At the ML-r2SCAN+rVV10 level, a rhombohedral CdCN2(01-12)/cubic ThO2(111) stack, fit 2 shows a shortest nearest-neighbor distance across the interface of 2.3 angstrom.

At the ML-r2SCAN+rVV10 level, a hexagonal C(0001)/rhombohedral KLaTe2(0001) stack shows a shortest nearest-neighbor distance across the interface of 3.1 angstrom.

At the ML-r2SCAN+rVV10 level, a cubic V3Sb(110)/loellingite FeAs2(010) stack shows a shortest nearest-neighbor distance across the interface of 2.3 angstrom.

According to ML-r2SCAN+rVV10, an orthorhombic SrCaSi(001)/half-Heusler NbFeSb(110) stack has a shortest nearest-neighbor distance across the interface of 2.4 angstrom.

According to ML-r2SCAN+rVV10, Pnnm FeAs2(101) on Cmcm BaPd(010) has a shortest nearest-neighbor distance across the interface of 2.6 angstrom.

At the ML-r2SCAN+rVV10 level, a cubic La2Hf2O7(110)/orthorhombic GeSe(001) stack shows a shortest nearest-neighbor distance across the interface of 1.8 angstrom.

At the ML-r2SCAN+rVV10 level, a tetragonal WSi2(101)/cubic Ge(110) stack shows a shortest nearest-neighbor distance across the interface of 2.4 angstrom.

According to ML-r2SCAN+rVV10, a hexagonal Cr2AlC(0001)/trigonal CdAs2O6(10-12) stack has a shortest nearest-neighbor distance across the interface of 1.9 angstrom.

At the ML-r2SCAN+rVV10 level, a cubic GaN(110)/PbFCl-type LaSF(001) stack shows a shortest nearest-neighbor distance across the interface of 2.3 angstrom.

At the ML-r2SCAN+rVV10 level, an α-Al(110)/hexagonal MnAs(10-10) stack shows a shortest nearest-neighbor distance across the interface of 2.5 angstrom.

At the ML-r2SCAN+rVV10 level, a trigonal PtSe2(0001)/hexagonal Sc5Ge3(10-10) stack shows a shortest nearest-neighbor distance across the interface of 2.5 angstrom.

At the ML-r2SCAN+rVV10 level, a tetragonal Cu2HgGeS4(110)/β-MoTe2(001) stack shows a shortest nearest-neighbor distance across the interface of 2.6 angstrom.

According to ML-r2SCAN+rVV10, a L21 Co2FeGa(111)/trigonal MgBe2N2(0001) stack has a shortest nearest-neighbor distance across the interface of 2.0 angstrom.

At the ML-r2SCAN+rVV10 level, a cubic antiperovskite Sr3BiN(110)/cubic Rb2TeCl6(111) stack shows a shortest nearest-neighbor distance across the interface of 2.9 angstrom.

At the ML-r2SCAN+rVV10 level, an orthorhombic Si2N2O(100)/cubic SrO(100) stack shows a shortest nearest-neighbor distance across the interface of 1.9 angstrom.

According to ML-r2SCAN+rVV10, a cubic La2Hf2O7(110)/tetragonal CuInSe2(110) stack has a shortest nearest-neighbor distance across the interface of 2.0 angstrom.

According to ML-r2SCAN+rVV10, a cubic YZn(111)/orthorhombic Ni3B(001) stack has a shortest nearest-neighbor distance across the interface of 2.3 angstrom.

At the ML-r2SCAN+rVV10 level, a cubic MgAl2O4(110)/tetragonal TiAlN2(001) [rock salt (100)] stack shows a shortest nearest-neighbor distance across the interface of 1.9 angstrom.

At the ML-r2SCAN+rVV10 level, a monoclinic NbSb2(20-1)/half-Heusler ZrCoBi(110) stack shows a shortest nearest-neighbor distance across the interface of 2.5 angstrom.

At the ML-r2SCAN+rVV10 level, a tetragonal SnO(001)/tetragonal Hf3Te2(001) stack shows a shortest nearest-neighbor distance across the interface of 3.8 angstrom.

According to ML-r2SCAN+rVV10, a NiAs-type RhTe(10-10)/orthorhombic Sb2S3(100) stack has a shortest nearest-neighbor distance across the interface of 3.1 angstrom.

At the ML-r2SCAN+rVV10 level, a tetragonal NbTe4(110)/cubic RhSi(110) stack shows a shortest nearest-neighbor distance across the interface of 2.6 angstrom.

According to ML-r2SCAN+rVV10, a hexagonal Zn(0001)/SiC(110) (F-43m) stack has a shortest nearest-neighbor distance across the interface of 2.1 angstrom.

According to ML-r2SCAN+rVV10, a cubic BaMoO3(110)/α-Ta(110) stack has a shortest nearest-neighbor distance across the interface of 2.0 angstrom.

According to ML-r2SCAN+rVV10, a tetragonal Ta2B(001)/rhombohedral MnTiO3(10-14) stack has a shortest nearest-neighbor distance across the interface of 2.0 angstrom.

According to ML-r2SCAN+rVV10, Fd-3m LiZn(111) on Pnma GeS(001) has a shortest nearest-neighbor distance across the interface of 2.3 angstrom.

At the ML-r2SCAN+rVV10 level, a hexagonal V2AlC(0001)/β-Mg2Si(111) stack shows a shortest nearest-neighbor distance across the interface of 2.5 angstrom.

At the ML-r2SCAN+rVV10 level, a cubic TiN(100)/cubic TiCoSb(110) stack shows a shortest nearest-neighbor distance across the interface of 1.9 angstrom.

At the ML-r2SCAN+rVV10 level, a monoclinic LuNbO4(010)/monoclinic Bi2O3(010) stack shows a shortest nearest-neighbor distance across the interface of 2.2 angstrom.

According to ML-r2SCAN+rVV10, a tetragonal Mo5Si3(110)/rhombohedral LiPb(01-12) stack has a shortest nearest-neighbor distance across the interface of 2.7 angstrom.

According to ML-r2SCAN+rVV10, a cubic C(111)/rhombohedral ZnSnF6(01-12) stack has a shortest nearest-neighbor distance across the interface of 1.6 angstrom.

At the ML-r2SCAN+rVV10 level, a cubic InSb(110)/orthorhombic Sr2Sn(001) stack shows a shortest nearest-neighbor distance across the interface of 2.9 angstrom.